{"formula": "orthorhombic C7H8S3", "sg": "P2_12_12_1", "case": "calculated at 300 K", "xc": "ML-r2SCAN", "median τph (heat carriers) [ps]": 5.9}
{"formula": "tetragonal lithium zinc oxide Li2Zn2O3", "sg": "P4_32_12", "case": "calculated at 300 K", "xc": "ML-r2SCAN", "median τph (heat carriers) [ps]": 27.0}
{"formula": "monoclinic ZnInGaTe2S2", "sg": "C2", "case": "calculated at 300 K", "xc": "ML-r2SCAN", "median τph (heat carriers) [ps]": 43}
{"formula": "tetragonal copper chromium tantalum oxide CuCrTaO6", "sg": "P4_2nm", "case": "calculated at 300 K", "xc": "ML-r2SCAN+U", "median τph (heat carriers) [ps]": 7.0}
{"formula": "orthorhombic strontium calcium zinc phosphide SrCaZnP2", "sg": "Cmc2_1", "case": "calculated at 300 K", "xc": "ML-r2SCAN", "median τph (heat carriers) [ps]": 9.0}
{"formula": "trigonal NiS2O6F2", "sg": "P-3", "case": "calculated at 300 K", "xc": "ML-r2SCAN+U+rVV10", "median τph (heat carriers) [ps]": 5.5}
{"formula": "rhombohedral K3TaSe3S", "sg": "R3m", "case": "calculated at 300 K", "xc": "ML-r2SCAN+rVV10", "median τph (heat carriers) [ps]": 3.04}
{"formula": "hexagonal neodymium indium oxide NdInO3", "sg": "P6_3cm", "case": "calculated at 300 K", "xc": "ML-r2SCAN", "median τph (heat carriers) [ps]": 42}
{"formula": "CaMg2In2N4", "sg": "Cm", "case": "at 300 K", "xc": "ML-r2SCAN", "median τph (heat carriers) [ps]": 16.7}
{"formula": "trigonal strontium magnesium cobalt fluoride SrMgCoF6", "sg": "P-31c", "case": "calculated at 300 K", "xc": "ML-r2SCAN+U", "median τph (heat carriers) [ps]": 7.0}
{"formula": "tetragonal BaRa2At4H2", "sg": "P4_2/mnm", "case": "calculated at 300 K", "xc": "ML-r2SCAN", "median τph (heat carriers) [ps]": 10.4}
{"formula": "RaMnMoO6", "sg": "P-1", "case": "at 300 K", "xc": "ML-r2SCAN+U", "median τph (heat carriers) [ps]": 6.9}
{"formula": "Gd3NiAlS7", "sg": "P63", "case": "at 300 K", "xc": "ML-r2SCAN", "median τph (heat carriers) [ps]": 16.0}
{"formula": "tetragonal Fe3Si2GeSb3O18", "sg": "P4_2nm", "case": "calculated at 300 K", "xc": "ML-r2SCAN+U", "median τph (heat carriers) [ps]": 15.9}
{"formula": "Bi2SbTe7RuPb3", "sg": "R3m", "case": "at 300 K", "xc": "ML-r2SCAN", "median τph (heat carriers) [ps]": 7.8}
{"formula": "rhombohedral cesium rubidium thallium iodide Cs3RbTl4I8", "sg": "R-3m", "case": "calculated at 300 K", "xc": "ML-r2SCAN", "median τph (heat carriers) [ps]": 5.4}